Surrogate-model predictions

4H-SiC, Ti_i^+4
functional: ML-predicted r2SCAN
kinetic barrier to long-range diffusion: 2.46 eV

tetragonal SrTiO3, F on interstitial sites with charge -1
functional: ML-estimated HSE06
migration barrier: 0.94 eV

ZrO2 (P42/nmc), migration of interstitial Ru, tetragonal, charge +4
functional: ML-estimated r2SCAN
migration barrier: 2.84 eV

GaAs (F-43m), Si_As with a neighbouring V_As with charge +2, zinc-blende
functional: estimated r2SCAN
migration barrier: 2.17 eV

rock-salt TaC, vacancy-mediated H_Ta (V_Ta partner)
functional: estimated r2SCAN
kinetic barrier to long-range diffusion: 3.36 eV

wurtzite GaN, mobile interstitial Mn, q = +3
functional: ML-r2SCAN
activation energy for migration: 1.35 eV

zinc-blende InP, Au on interstitial sites [+1]
functional: surrogate r2SCAN
migration barrier: 0.61 eV

Si, +2 state of diffusing Pd interstitials, diamond-cubic
functional: estimated r2SCAN
migration energy: 0.66 eV

Ga2O3 (C2/m), Sc on interstitial sites carrying total charge +3, β-phase
functional: surrogate r2SCAN
migration barrier: 0.85 eV

fcc Au, Mo(Au) diffusing via V(Au)
functional: ML-estimated r2SCAN
migration barrier: 1.03 eV

rhombohedral LaAlO3, diffusion of interstitial vanadium, doubly positive
functional: ML-estimated r2SCAN
migration barrier: 2.12 eV

Y2O3 (Ia-3), P hopping via vacancies, bixbyite, on O's site, paired with a vacancy of O, charge +3
functional: ML-HSE06
migration barrier: 1.85 eV

germanium, interstitial W, q = +2
functional: ML-estimated HSE06
hopping barrier for long-range diffusion: 1.15 eV

GaP (F-43m), interstitial Sb atom with charge +3, zinc-blende
functional: surrogate r2SCAN
migration enthalpy: 1.6 eV

ZnSe (F-43m), S(Se) diffusing via V(Se), q = -2, zinc-blende
functional: ML-predicted r2SCAN
diffusion barrier: 2.47 eV

ZnS (F-43m), Se hopping via vacancies, zinc-blende, on S's site, paired with a vacancy of S, charge 0
functional: surrogate HSE06
hopping barrier for long-range diffusion: 2.79 eV

SnO (P4/nmm), Mg_int in charge state +2, tetragonal
functional: ML-r2SCAN
migration barrier: 0.67 eV

GeO2 (P42/mnm), interstitial Cd atom with charge +2, rutile
functional: ML-r2SCAN
activation energy for migration: 0.25 eV

C (Fd-3m), Mn migration by the interstitial mechanism, diamond-cubic, charge +2
functional: ML-predicted r2SCAN
kinetic barrier to long-range diffusion: 2.13 eV

WS2, Ba(i)^+2, bulk 2H
functional: estimated r2SCAN
long-range migration barrier: 1.39 eV

ZnTe (F-43m), diffusing Ti interstitials in the +4 charge state, zinc-blende
functional: surrogate r2SCAN
long-range migration barrier: 1.59 eV

AlN (P63mc), S on the N site paired with a N vacancy, q = +4, wurtzite
functional: ML-estimated r2SCAN
kinetic barrier to long-range diffusion: 2.79 eV

rutile TiO2, -3 state of the Ta_Ti–V_Ti complex
functional: ML-predicted r2SCAN
migration barrier: 2.4 eV

rutile SnO2, I interstitial [-1]
functional: ML-estimated HSE06
diffusion barrier: 0.55 eV

Si2N2O, Mn atom at an interstitial site carrying total charge +2, orthorhombic
functional: estimated r2SCAN
long-range migration barrier: 0.5 eV

Al2O3 (R-3c), Ru in interstitial configuration, q = 0, corundum
functional: ML-r2SCAN
migration barrier: 2.16 eV

zircon, ZrSiO4, Ag atom at an interstitial site [0]
functional: surrogate HSE06
activation energy for migration: 0.07 eV

CdTe, Ta atom at an interstitial site in charge state +2, zinc-blende
functional: ML-estimated r2SCAN
diffusion barrier: 1.29 eV

Y3Al5O12, C interstitial carrying total charge +4, garnet
functional: ML-estimated r2SCAN
migration barrier: 1.43 eV

Sc2O3 (Ia-3), Fe_i in the +3 charge state, bixbyite
functional: surrogate HSE06
rate-limiting migration barrier: 1.58 eV

AlAs (F-43m), Se on As moving with a neighbouring V_As [-2], zinc-blende
functional: estimated HSE06
rate-limiting migration barrier: 2.94 eV

NiSi2 (Fm-3m), Ge_Ni bound to a nearest-neighbour Ni vacancy, fluorite-type
functional: surrogate r2SCAN
migration energy: 3.28 eV